Mo3Ni2N4O16 (space group #81) by ML-r2SCAN+U => mean electron mass 12.2 electron masses
Pb2CaO3 (space group #38) by ML-HSE06 with spin-orbit coupling where it matters, over all directions => mean electron mass 0.42 electron masses
Tb4Hf3O12 (space group P-1) by ML-r2SCAN meta-GGA => mean electron mass 1.64 electron masses
H28C19IN3O8 (space group #5) by ML-r2SCAN+rVV10 => mean electron mass 11.8 electron masses
MgZnCu2GeTeSe4 (space group P1), carriers: electrons by ML-HSE06 with spin-orbit coupling where it matters, over all directions => mean electron mass 0.167 electron masses
Mn2SnI6 (space group #115) by ML-r2SCAN+U+rVV10 => mean electron mass 0.82 electron masses
CaSr3As2O (space group #9) by ML-r2SCAN+rVV10 => mean electron mass 0.32 electron masses
LiRa4SiSb3P2O19 (space group #12) by ML-r2SCAN meta-GGA => mean electron mass 0.53 electron masses
Rb2Zn3O4 (space group C2/c) by ML-r2SCAN meta-GGA => mean electron mass 0.31 electron masses
Bi4Sb2Se3 (space group #164) by ML-r2SCAN+rVV10 => mean electron mass 0.157 electron masses
Li2ThSnS4 (space group P2/m) by ML-r2SCAN+rVV10 => mean electron mass 0.82 electron masses
CH6N2 (space group P21/c) by ML-r2SCAN+rVV10 => mean electron mass 1.03 electron masses
CaH3SBr3 (space group #8) by ML-r2SCAN+rVV10 => mean electron mass 0.94 electron masses
Sr4N2IBr (space group #166) by ML-r2SCAN+rVV10 => mean electron mass 0.53 electron masses
GaLa3Se6 (space group #111) by ML-r2SCAN+rVV10 => mean electron mass 0.54 electron masses
MgCaSr2S4 (space group #10) by ML-r2SCAN+rVV10 => mean electron mass 0.47 electron masses